Neural-network predictions for known or invented materials (not simulated directly)

According to ML-r²SCAN, the (100) face of Ba2LuAg5S6 (space group C2/m) (from the bulk band edges) has an ionization energy of 4.41 eV.
At the ML-r²SCAN with HSE06 band edges level, Mn on Ca's site in CaGa2S4 (space group Fddd) (in the growth that favours it most) (remark: further charges may be stable) shows a midgap formation energy of 0.52 eV.
According to ML-PBEsol+U, Mg4VO5 (space group C2/m) has a total (electronic + ionic) dielectric constant of 9.9.
According to ML-r²SCAN+rVV10, the (110) face of NaCd4Ag3Sb4 (space group P-43m) has a surface formation energy of 0.58 J m-2.
At the ML-r²SCAN level, AuGe2SiP4 (space group Fmm2) shows an estimated E_gap of 0.00 eV.
At the ML-r²SCAN+rVV10 level, RbBi5Nb4O18 (space group Cm) shows a shear modulus of 46.9 GPa.
According to ML-r²SCAN, Ru on diamond(111) has an interface energy E_int of 3.90 J m-2.
According to ML-r²SCAN with HSE06's shift, Si0.67Zr0.24B0.09O1.45N0.34 glass (remark: a learned potential made the glass; this method failed a lab check) has an estimated Tauc optical gap of 4.51 eV.
At the ML-r²SCAN+U level, Mn2WO4(O2) (space group Pm) shows an enthalpy of formation of -2.04 eV atom⁻¹.
According to ML-r²SCAN, the (10-1) surface of Na3Ca2PS6 (space group C2/m) has a surface formation energy of 0.31 J m-2.
At the ML-r²SCAN level, Ru-doped Al at 800 K shows a GB segregation free energy of -0.47 eV.
At the ML-r²SCAN level, ZrVS4F (space group C2/m) shows a clamped-ion dielectric permittivity ε(∞) of 8.8.
According to ML-r²SCAN, YScAl (space group Pnma) has a shear modulus of 36.8 GPa.
At the ML-r²SCAN with HSE06 band edges level, interstitial H in CaF2 (space group Pnma) (in the growth that favours it most) (remark: further charges may be stable) shows a midgap formation energy of 2.07 eV.
According to ML-r²SCAN+rVV10, MgCd3Sb8 (space group C222) has an electron band mass of 0.134 m₀.
At the ML-r²SCAN level, Na4Ga3Ge3O12Cl sodalite (evaluated at temperature T = 300 K) shows a lattice thermal conductivity κ_pure of isotopically pure material of 4.1 W/(m K).